crystal  symmetry  theory  elastic tensor component C13 [GPa]
TiRh6SiAs3  P-6m2  ML-DFT-r2SCAN  172
tetragonal Ba2ZnGa12Ni3 intermetallic  I4/mcm  ML-DFT-r2SCAN  42
monoclinic Ca2Sr3Au2 intermetallic  C2/m  ML-DFT-r2SCAN  17
Rb3CrF6  C2/m  ML-r2SCAN+U  26
monoclinic Ag2CuPtSe3S  Cm  ML-r2SCAN+rVV10  66
K6CuSi2O8  P-1  ML-DFT-r2SCAN  29
triclinic Au5Mn2Al2 intermetallic  P-1  ML-DFT-r2SCAN  93
triclinic C12H18Br2N2O2  P-1  ML-r2SCAN+rVV10  10